Surrogate-model predictions

{"compound": "θ-Al2O3", "system": "Ga on Al's site next to interstitial Li", "method": "surrogate HSE06", "binding energy for E_F pinned at the valence band's top [eV]": 0.03}
{"compound": "diamond cubic Si", "system": "one Cu atom in an interstitial position and a single N atom replacing Si side by side", "method": "surrogate HSE06", "binding energy (positive if they attract) (between neutral defects) [eV]": 1.62}